Estimates, from a fitted model

Columns: ML-estimated θ_D [kelvin]; ML-estimated average atomic volume [Å³]; ML-estimated Young's modulus [GPa]
La3Sb4Pt2.85Cu0.15: 220 25 97
Cs3P: 110 43 13.6
Ca2Ag6Zr5: 240 21 84
MgSbPt: 260 20 98
NbInPd₂: 200 16.5 117
Dy3Bi4Pt3: 180 24 96
Ti₅NbO₁₂ (C2/m): 700 10.6 261
EuNb₄S₈: 330 19.7 116
TaBiS₂: 170 22 62
CaCeO3: 450 14.6 156
KPt₄: 240 18.4 165
YTiNb: 250 22 76
KBaSb: 170 41 31.4
VLaTeO: 240 21 88
Nd₂Zn₅P (Cmcm): 310 19.3 125
HfIrGe: 290 16.4 238
LaCu₀.₄Te₁.₉₅S₀.₀₅: 210 30 69
YGeCu: 350 19.0 135
CaRu₄P₁₂: 580 15.2 236
YbNi₃ (Pm3̄m): 300 13.7 144
Ca₃GeH₁₂Se₂O₁₇: 400 10.3 53
TiRhGe: 360 15.0 203
Na0.0712Ba0.8188Ir4P12: 390 16.4 219
LaAl2Si2: 380 22 104
Ti4Te2O: 280 17.9 105
LiB2Pd: 470 10.1 168
Sr₂SmPO₆: 450 13.5 155
Sm₂Zr₂W₇: 270 19.6 183
RbTbBa₃SiI₆: 130 43 24.7
BaBi₂Au₂ (Pnma): 130 28 46.8
Ba₂CaSb₂: 180 40 40.3
Ca₁.₇Eu₀.₃CdCu₂: 230 23 54